Estimated by a model fitted to DFT

gallium(III) arsenide, Sn–As complex (Sn_Ga–As_Ga) by ML-HSE06 (remark: shallow levels aren't counted) → double donor level (2+/+) above Ev 0.49 eV
gallium antimonide, Li–As complex (Li_Ga–As_Ga) by ML-estimated HSE06 (remark: shallow levels aren't counted) → acceptor level (0/-) above Ev 0.67 eV
ZrSiO4 [I41/amd], Ta on Si's site next to interstitial Mn by ML-predicted HSE06 (remark: shallow levels aren't counted) → triple acceptor level (2-/3-) above Ev 6.44 eV
monoclinic ZrO2 [P21/c], As on O's site next to Mg on Zr's site by ML-estimated HSE06 (remark: shallow levels aren't counted) → transition level (+/-) above Ev 2.91 eV
cubic carbon [Fd3̄m], Fe–Sn complex (Feᵢ–Sn_C) by ML-HSE06 (remark: shallow levels aren't counted) → acceptor level (0/-) above Ev 4.18 eV
monoclinic HfO2 [P21/c], interstitial N next to interstitial N by estimated HSE06 (remark: shallow levels aren't counted) → transition level (4-/6-) above Ev 4.27 eV
zinc(II) oxide, Cu–Ga complex (Cuᵢ–Ga_O) by surrogate HSE06 (remark: shallow levels aren't counted) → transition level (4+/3+) above Ev 0.33 eV
gallium(III) nitride, Ti–F complex (Ti_Ga–F_N) by ML-HSE06 (remark: shallow levels aren't counted) → donor level (+/0) above Ev 2.78 eV
hexagonal La2O3 [P-3m1], Cl on O's site next to interstitial Cr by surrogate HSE06 (remark: shallow levels aren't counted) → double acceptor level (-/2-) above Ev 5.13 eV
rutile stannic oxide [P4₂/mnm], vacancy–Si complex (Va_O–Si_Sn) by estimated HSE06 (remark: shallow levels aren't counted) → donor level (+/0) above Ev 2.8 eV
4H-silicon carbide, Li–vacancy complex (Liᵢ–Va_Si) by ML-predicted HSE06 (remark: shallow levels aren't counted) → acceptor level (0/-) above Ev 1.5 eV
rhombohedral perovskite LAO, Mg–In complex (Mg_La–In_La) by ML-estimated HSE06 (remark: shallow levels aren't counted) → double donor level (2+/+) above Ev 0.2 eV
alpha-aluminum oxide, F–Cu complex (F_O–Cu_Al) by surrogate HSE06 (remark: shallow levels aren't counted) → double donor level (2+/+) above Ev 0.14 eV
cubic indium(III) oxide, N–Hf complex (Nᵢ–Hf_In) by ML-estimated HSE06 (remark: shallow levels aren't counted) → triple donor level (3+/2+) above Ev 0.84 eV
ceria (CeO2) [Fm-3m], B on Ce's site next to Be on Ce's site by estimated HSE06 (remark: shallow levels aren't counted) → acceptor level (0/-) above Ev 1.21 eV
rutile GeO2 [P42/mnm], Li on Ge's site next to Si on Ge's site by estimated HSE06 (remark: shallow levels aren't counted) → triple acceptor level (2-/3-) above Ev 1.86 eV
β-Ga2O3 [C2/m], Fe on Ga's site next to interstitial Mn by ML-estimated HSE06 (remark: shallow levels aren't counted) → acceptor level (0/-) above Ev 4.01 eV
HfSiO4 [I41/amd], Al on Si's site next to Br on O's site by ML-predicted HSE06 (remark: shallow levels aren't counted) → triple donor level (3+/2+) above Ev 0.21 eV
wurtzite AlN [P63mc], As on N's site next to I on N's site by ML-predicted HSE06 (remark: shallow levels aren't counted) → triple donor level (3+/2+) above Ev 0.62 eV
Si2N2O [Cmc21], Sn on Si's site next to interstitial Cl by ML-estimated HSE06 (remark: shallow levels aren't counted) → transition level (-/3-) above Ev 5.55 eV
2H-WSe2 [P63/mmc], Sc on W's site next to Ta on W's site by ML-predicted HSE06 (remark: shallow levels aren't counted) → triple acceptor level (2-/3-) above Ev 1.06 eV
gallium(III) phosphide, Ni–F complex (Niᵢ–Fᵢ) by ML-HSE06 (remark: shallow levels aren't counted) → donor level (+/0) above Ev 0.34 eV
low quartz (silicon dioxide), K–F complex (Kᵢ–F_O) by ML-estimated HSE06 (remark: shallow levels aren't counted) → transition level (2+/0) above Ev 3.86 eV
anatase TiO2 [I41/amd], Se on O's site next to Sn on Ti's site by ML-HSE06 (remark: shallow levels aren't counted) → transition level (8+/6+) above Ev 0.85 eV
monoclinic HZO [Pc], vacancy–Mn complex (Va_O–Mn_Zr), ordered alloy by ML-predicted HSE06 (remark: shallow levels aren't counted) → acceptor level (0/-) above Ev 4 eV
beta-silicon nitride [P6₃/m], Mn–vacancy complex (Mnᵢ–Va_N) by ML-predicted HSE06 (remark: shallow levels aren't counted) → triple acceptor level (2-/3-) above Ev 5.63 eV
c-boron nitride, Co–Cd complex (Coᵢ–Cd_B) by ML-HSE06 (remark: shallow levels aren't counted) → donor level (+/0) above Ev 2.78 eV
2H-MoS2 [P63/mmc], Cl on S's site next to interstitial Mo by ML-predicted HSE06 (remark: shallow levels aren't counted) → double donor level (2+/+) above Ev 0.38 eV
tetragonal SrTiO3 [I4/mcm], Fe on Ti's site next to Ta on Ti's site by ML-HSE06 (remark: shallow levels aren't counted) → acceptor level (0/-) above Ev 3.09 eV
diamond cubic Si [Fd-3m], K on Si's site next to interstitial Cr by surrogate HSE06 (remark: shallow levels aren't counted) → acceptor level (0/-) above Ev 0.82 eV
magnesia, Li–Ge complex (Li_Mg–Ge_Mg) by ML-HSE06 (remark: shallow levels aren't counted) → double acceptor level (-/2-) above Ev 6.5 eV
indium(III) phosphide, Sr–Nb complex (Sr_In–Nb_In) by surrogate HSE06 (remark: shallow levels aren't counted) → donor level (+/0) above Ev 1.07 eV